Surrogate-model predictions (not calculations)

At the ML-HSE level, the Mg_{Cu} defect in CuGaSeS (I212121) (remark: further charges may be stable) shows a (+/0) charge transition level above the VBM of 1.7 eV.